Formula & Space group & System & Theory & Remark & Result \\
\hline
amorphous Hf83Ti12H5 at 2.265 g/cm³ & - & - & ML-r2SCAN+rVV10 & a learned potential made the glass & energy of formation ΔEf 0.17 eV per atom \\
interface of MgTe0.25Se0.75 with Hg0.4375Cd0.5625Se0.75Te0.25, strained to GaSb (110) & - & - & ML-HSE06 + spin-orbit coupling & this method failed a lab check & CBO (Hg0.4375Cd0.5625Se0.75Te0.25 − MgSe0.75Te0.25) -1.49 eV \\
a-ZrO2 covered by SrNi & - & - & ML-r2SCAN meta-GGA & a learned potential made the glass & unrelaxed interfacial separation energy per unit area 2.55 J/m² \\
Mo3Ge on ZnS(001) & - & - & ML-r2SCAN meta-GGA & - & γ_int 1.37 J/m² \\
TiSe on SiGe(110) & - & - & ML-r2SCAN with HSE06 band edges & this method failed a lab check & n-type barrier height 0.72 eV \\
Cu2Cr3NbS8 & Pmna, No. 53 & - & ML-r2SCAN meta-GGA & - & predicted band-gap energy 0.00 eV \\
H in hcp Co at 550 K & - & - & ML-r2SCAN meta-GGA & - & grain-boundary segregation free energy ΔG_seg -0.18 eV \\
Ba3Co2O4Br2 & I4/mmm, No. 139 & - & ML-r2SCAN+U and HSE06 & - & high-frequency dielectric constant ε∞ 4.06 \\
amorphous Ge19Te55S26 & - & - & ML-r2SCAN+rVV10 & a learned potential made the glass & energy of formation ΔEf -0.04 eV per atom \\
Hf2ON2 & P1, No. 1 & fluorine incorporated on the oxygen sublattice & ML-HSE06 hybrid DFT & further charges may be stable & (+/0) CTL above the VBM 3.16 eV \\
PdAs2/4H-SiC (0001) interface & - & - & ML-r2SCAN with HSE06 band edges & this method failed a lab check & n-type barrier height 1.20 eV \\
Zr2N & P-31m, No. 162 & - & ML-r2SCAN meta-GGA & - & orientation-averaged linear expansion coefficient α(300 K) 6.1 ppm/°C \\